# Surrogate-model predictions for real and hypothetical materials (not calculations)

ML-r²SCAN+rVV10 with HSE06 band edges predicts that CuAu (110)/CrSBr (001) (remark: this method failed a lab check) has an n-SBH of 0.28 eV.
ML-r²SCAN+rVV10 with HSE06 band edges predicts that Pnma SrRuO3(100) on P4mm BaTiO3(110) (remark: this method failed a lab check) has an n-SBH of 0.82 eV.
ML-r²SCAN+rVV10 with HSE06 band edges predicts that Pnma NiGe(001) on P63mc AlN(10-10) (remark: this method failed a lab check) has an n-SBH of 2.86 eV.
ML-r²SCAN+rVV10 with HSE06 band edges gives Ag (111)/SrTiN₂ (001) (remark: this method failed a lab check) an n-SBH of 0.98 eV.
ML-r²SCAN+rVV10 with HSE06 band edges gives body-centered cubic W (100)/Mg₃P₂ (110) (remark: this method failed a lab check) an n-SBH of 0.30 eV.
ML-r²SCAN+rVV10 with HSE06 band edges gives Nb₅Se₄ (110)/Sm₂O₂S (0001) (remark: this method failed a lab check; 4f levels left out) an n-SBH of 1.14 eV.
ML-r²SCAN+rVV10 with HSE06 band edges predicts that Pd₂₀Te₇ (011̄2)/Ag₂SiS₃ (001) (remark: this method failed a lab check) has an n-SBH of 1.33 eV.
ML-r²SCAN+rVV10 with HSE06 band edges predicts that SmRh (110)/cubic C (110) (remark: this method failed a lab check; 4f levels left out) has an n-SBH of 4.27 eV.
ML-r²SCAN+rVV10 with HSE06 band edges gives ScB₂ (101̄1)/Cu₂O (110) (remark: this method failed a lab check) an n-SBH of 0.70 eV.
ML-r²SCAN+rVV10 with HSE06 band edges gives P-3m1 Sc2C(01-11) on R-3c NaNO3(0001) (remark: this method failed a lab check) an n-SBH of 0.92 eV.
ML-r²SCAN+rVV10 with HSE06 band edges gives P6/mmm HfB2(10-11) on I-43d Bi4Si3O12(100) (remark: this method failed a lab check) an n-SBH of 2.22 eV.
ML-r²SCAN+rVV10 with HSE06 band edges gives Cmcm NiB(111) on Fm-3m Cs2GeF6(110) (remark: this method failed a lab check) an n-SBH of 2.94 eV.
ML-r²SCAN+rVV10 with HSE06 band edges predicts that ScAl₃ (111)/BaSiF₆ (112̄0) (remark: this method failed a lab check) has an n-SBH of 3.41 eV.
ML-r²SCAN+rVV10 with HSE06 band edges predicts that Fm-3m Ag(110) on Fm-3m BaSe(100) (remark: this method failed a lab check) has an n-SBH of 0.63 eV.
ML-r²SCAN+rVV10 with HSE06 band edges predicts that CaAg (111)/NaHF₂ (011̄2) (remark: this method failed a lab check) has an n-SBH of 1.29 eV.
ML-r²SCAN+rVV10 with HSE06 band edges predicts that Li (110)/Te₂SO₇ (010) (remark: this method failed a lab check) has an n-SBH of 1.93 eV.
ML-r²SCAN+rVV10 with HSE06 band edges gives P-3m1 TiSe2(0001) on I-42d AgGaTe2(110) (remark: this method failed a lab check) an n-SBH of 0.98 eV.
ML-r²SCAN+rVV10 with HSE06 band edges predicts that Pm-3m TmTl(100) on R-3m YOF(0001) (remark: this method failed a lab check; 4f levels left out) has an n-SBH of 1.03 eV.
ML-r²SCAN+rVV10 with HSE06 band edges predicts that P63/mmc C(0001) on I-4 Cu2ZnGeTe4(001) (remark: this method failed a lab check) has an n-SBH of 0.03 eV.
ML-r²SCAN+rVV10 with HSE06 band edges predicts that ScSi (010)/HfS₂ (0001) (remark: this method failed a lab check) has an n-SBH of 0.26 eV.
ML-r²SCAN+rVV10 with HSE06 band edges gives CoSn (0001)/YCuS₂ (100) (remark: this method failed a lab check) an n-SBH of 0.97 eV.
ML-r²SCAN+rVV10 with HSE06 band edges gives P6/mmm BaAg5(11-21) on Pmn21 Ag3PSe4(010) (remark: this method failed a lab check) an n-SBH of 0.39 eV.
ML-r²SCAN+rVV10 with HSE06 band edges predicts that CoPt (001)/MnSe (100) (remark: this method failed a lab check) has an n-SBH of 1.04 eV.
ML-r²SCAN+rVV10 with HSE06 band edges predicts that Pm-3m MgPd(110) on I-42d CuGaSe2(110) (remark: this method failed a lab check) has an n-SBH of 0.39 eV.
ML-r²SCAN+rVV10 with HSE06 band edges predicts that CuTe (001)/cubic C (111) (remark: this method failed a lab check) has an n-SBH of 3.72 eV.
ML-r²SCAN+rVV10 with HSE06 band edges gives Cu₂GeTe₃ (101)/Sc₄C₃ (100) (remark: this method failed a lab check) an n-SBH of 0.88 eV.
ML-r²SCAN+rVV10 with HSE06 band edges gives hexagonal C (0001)/LaTaO₄ (001) (remark: this method failed a lab check) an n-SBH of 2.69 eV.
ML-r²SCAN+rVV10 with HSE06 band edges gives Co₂FeAl (111)/CaS (100), lattice match 2 (remark: this method failed a lab check) an n-SBH of 0.67 eV.
ML-r²SCAN+rVV10 with HSE06 band edges gives NdSe (100)/Ca₃Ti₂O₇ (100) (remark: this method failed a lab check; 4f levels left out) an n-SBH of 0.18 eV.
ML-r²SCAN+rVV10 with HSE06 band edges gives MoC (101̄0)/MgAs₄ (101) (remark: this method failed a lab check) an n-SBH of 0.69 eV.
ML-r²SCAN+rVV10 with HSE06 band edges predicts that NbP (103)/GeF₂ (101) (remark: this method failed a lab check) has an n-SBH of 2.65 eV.
ML-r²SCAN+rVV10 with HSE06 band edges gives Fd-3m MgCu2(100) on Imma MgB7(010), fit 4 (remark: this method failed a lab check) an n-SBH of 1.08 eV.